Machine-learning estimates, not calculations

FeB-type ZrGe(110)/cubic TbNiSb(110) / surrogate r2SCAN+rVV10 (remark: this method failed a lab check: work of separation) / work of separation 2.02 J/m²
P63/mmc AuSn(0001) on P63/mmc Re(10-11) / surrogate r2SCAN+rVV10 / work of separation 3.34 J/m²
Au(001)/Sb2O3(100) (valentinite type) / surrogate r2SCAN+rVV10 (remark: this method failed a lab check: a work of adhesion's change between two substrates) / work of separation 0.62 J/m²
tetragonal TiAl3(001)/L12 TmIn3(110) / surrogate r2SCAN+rVV10 / work of separation 2.21 J/m²
orthorhombic Zr3AlN(021)/cubic TmAu(100) / surrogate r2SCAN+rVV10 / work of separation 3.3 J/m²
monoclinic Ni3Sn4(20-1)/α-Ta(111) / surrogate r2SCAN+rVV10 / work of separation 3.6 J/m²
Cd(0001)/TaSi2(0001) (C40 type) / surrogate r2SCAN+rVV10 (remark: this method has passed no lab check, and failed one on pairs that react) / work of separation 1.88 J/m²
hexagonal Nb2GaC(0001)/tetragonal ZrH2(101) / surrogate r2SCAN+rVV10 / work of separation 3.29 J/m²
cubic LaRh2(111)/rhombohedral LiRhO2(0001) / surrogate r2SCAN+rVV10 (remark: this method failed a lab check: work of separation) / work of separation 2.34 J/m²
tetragonal Cu2ZnSiTe4(110)/trigonal MgBe2N2(10-11) / surrogate r2SCAN+rVV10 / work of separation 0.57 J/m²
hexagonal TaS2(0001)/hexagonal Pt2Si3(0001) / surrogate r2SCAN+rVV10 / work of separation 1.38 J/m²
monoclinic HfSe3(001)/monoclinic InNbO4(110) / surrogate r2SCAN+rVV10 / work of separation 0.43 J/m²
Bi(0001) on Li2O(111) (antifluorite structure) / surrogate r2SCAN+rVV10 (remark: this method failed a lab check: a work of adhesion's change between two substrates) / work of separation 0.27 J/m²
tetragonal InBi(001)/cubic ThN(100) / surrogate r2SCAN+rVV10 / work of separation 1.17 J/m²
face-centered cubic Pt(100)/cubic ScPt3(110) / surrogate r2SCAN+rVV10 / work of separation 4.38 J/m²
cubic BeSe(110)/rhombohedral MgTiO3(01-12) / surrogate r2SCAN+rVV10 / work of separation 1.33 J/m²